Compound; Space group; Functional; Shear modulus [GPa]
NaRhO₂; Pmm2; ML-r²SCAN; 71